Values estimated by a neural network for real and hypothetical materials:

We ran ML-DD-r2SCANH with spin-orbit coupling on MnClF (No. 33) and found that its predicted bandgap energy is 6.67 eV. When Ba2Tb3Te6 (No. 12) is calculated with ML-r²SCAN, the bulk resistivity at room temperature is 49 uOhm cm. We ran ML-r2SCAN+D3 on non-crystalline Se53Ge33Ga8Al6 (remark: a learned potential made the glass) and found that its energy of formation is -0.30 eV atom⁻¹. We ran ML-r²SCAN on Sc9Tl2Sn6Se3S3 (No. 71) and found that its bulk resistivity at room temperature is 46 uOhm cm. We ran ML-HSE06 + spin-orbit coupling on the interface of In0.4375Ga0.5625As0.1875P0.8125 with AlSb grown on GaSb(001) (remark: this method failed a lab check) and found that its electron barrier from In0.4375Ga0.5625As0.1875P0.8125 into AlSb is 1.01 eV. We ran ML-HSE06 + spin-orbit coupling on AlSb/In0.4375Ga0.5625Sb on In0.25Al0.75Sb(001) (remark: this method failed a lab check) and found that its hole barrier from AlSb into In0.4375Ga0.5625Sb is -0.44 eV. When Cu2Hg3S4 (No. 119) is calculated with ML-r²SCAN, the bulk modulus B_0 is 66 GPa. When Pt6InSn (P4/mmm) is calculated with ML-r²SCAN, the bulk modulus B_0 is 220 GPa. When RbYO2 (P63/mmc) is calculated with ML-r²SCAN, the clamped-ion permittivity ε_∞ computed with the r2SCAN functional is 3.47. We ran ML-r²SCAN on melt-quenched amorphous Y–Si–Al–O–N (21 at.% Y, 15.8 at.% Si, 2.8 at.% Al, 46.5 at.% O and 13.9 at.% N) (remark: a learned potential made the glass) and found that its predicted energy gap including band tails is 3.57 eV. When LuPo (Fm-3m) is calculated with ML-r2SCAN+rVV10, the plasma frequency ω_p is 5.81 eV. We ran ML-r2SCAN+rVV10 on amorphous Y70Mg14As11W5 oxide (remark: a learned potential made the glass) and found that its dens. is 5.12 g/cc.